Machine-learning estimates, not calculations

Formula & Functional & Remark & Result \\
\hline
Tl(0001) deposited on CeO2(111) & ML-estimated r2SCAN+rVV10 & this method failed a lab check: a work of adhesion's change between two substrates & interface separation energy 0.7 J/m² \\
TbZn(100) deposited on GaP(100) & ML-estimated r2SCAN+rVV10 & this method failed a lab check: work of separation & work of separation per unit area 3.29 J/m² \\
NbIr3(111) deposited on In(001) & ML-estimated r2SCAN+rVV10 & - & work of separation per unit area 2.88 J/m² \\
P4/mmm TaRu(101) on Fd-3m Si(110) & ML-estimated r2SCAN+rVV10 & this method failed a lab check: work of separation & work of separation per unit area 4.01 J/m² \\